Properties predicted by machine learning for materials that may not exist (not simulated directly):

Formula, Symmetry, System, Method, Defect formation energy [eV]
orthorhombic As2CuTb, Pnma, "neutral Tb-site vacancy (V_Tb), Tb-rich", ML-r²SCAN, 5.3
K2Ba(O2)2, I4/mmm, "neutral O vacancy, O-rich", ML-r²SCAN, 0.4
tetragonal B4CeFe4, P42/n, "neutral Ce-site vacancy (V_Ce), Ce-rich", ML-r²SCAN, 4.1
trigonal Ir16Pb3Sb12Sn, P3m1, "neutral Sb-site vacancy (V_Sb), Sb-rich", ML-r²SCAN, 2.8
monoclinic Ca2K3O6Ta, C2/m, "neutral Ca-site vacancy (V_Ca), Ca-rich", ML-r²SCAN, 9.4
orthorhombic MnNa2O4Si, Pnma, "neutral O-site vacancy (V_O), O-rich", ML-r²SCAN, 5.8
hexagonal P2PtZr6, P-62m, "neutral Zr-site vacancy (V_Zr), Zr-rich", ML-r²SCAN, 2.8
trigonal Ir2NiO6, P321, "neutral O-site vacancy (V_O), O-rich", ML-r²SCAN, 3.2
monoclinic Li2Se3Sn, C2/m, "neutral Se-site vacancy (V_Se), Se-rich", ML-r²SCAN, 1.6
monoclinic K2Ru(SrO4)2·6H2O, P21/c, "neutral O-site vacancy (V_O), O-rich", ML-r²SCAN, 0.6
orthorhombic CdRaS4Si, Ama2, "neutral Si-site vacancy (V_Si), Si-rich", ML-r²SCAN+rVV10, 4.9
cubic GaLaN6Zr8, F-43m, "neutral N-site vacancy (V_N), N-rich", ML-r²SCAN, 3.7
orthorhombic Al3F25Ga2Sr5, Fdd2, "neutral F-site vacancy (V_F), F-rich", ML-r²SCAN, 5.6
Nd2Co3Pt9, Cmcm, "neutral Co vacancy, Co-rich", ML-r²SCAN, 1.1
HfZrAl, P-3m1, "neutral Al vacancy, Al-rich", ML-r²SCAN, 2.8
monoclinic As2GeSe5, P2, "neutral Ge-site vacancy (V_Ge), Ge-rich", ML-r²SCAN+rVV10, 1.7
trigonal Al2AuHf3PdPtSn, P3m1, "neutral Pt-site vacancy (V_Pt), Pt-rich", ML-r²SCAN, 4.3
orthorhombic Bi2GeO4, Imma, "neutral O-site vacancy (V_O), O-rich", ML-r²SCAN+U, 2.8
monoclinic Cd2MgTe3, Cc, "neutral Te-site vacancy (V_Te), Te-rich", ML-r²SCAN, 3.0
LiGdO2, P21/c, "neutral O vacancy, O-rich", ML-r²SCAN, 6.8
rhombohedral Be16NbTc2, R3m, "neutral Be-site vacancy (V_Be), Be-rich", ML-r²SCAN, 1.5
CoSi9H10N2O8, C2/c, "neutral O vacancy, O-rich", ML-r²SCAN+rVV10, 5.3
rhombohedral La5Sc3TiWY5, R3, "neutral Sc-site vacancy (V_Sc), Sc-rich", ML-r²SCAN, 1.3
orthorhombic O3PdSr2, Immm, "neutral Pd-site vacancy (V_Pd), Pd-rich", ML-r²SCAN, 1.8
monoclinic HfN4Sc2Ti2, C2/m, "neutral N-site vacancy (V_N), N-rich", ML-r²SCAN, 4.3
LiNbRu2, Fm-3m, "neutral Li vacancy, Li-rich", ML-r²SCAN, 1.9
Zr2CuAu, Fm-3m, "neutral Cu vacancy, Cu-rich", ML-r²SCAN, 0.8
tetragonal Cd3Sm4, I4/mmm, "neutral Cd-site vacancy (V_Cd), Cd-rich", ML-r²SCAN, 1.5
hexagonal Nb3S6Ti, P6322, "neutral S-site vacancy (V_S), S-rich", ML-r²SCAN, 4.0
cubic Ag2InNa, Fm-3m, "neutral In-site vacancy (V_In), In-rich", ML-r²SCAN+rVV10, 1.3
monoclinic NiS4Sc2, C2/m, "neutral Ni-site vacancy (V_Ni), Ni-rich", ML-r²SCAN, 1.5
tetragonal Rh2Si2Tb, I4/mmm, "neutral Rh-site vacancy (V_Rh), Rh-rich", ML-r²SCAN, 2.7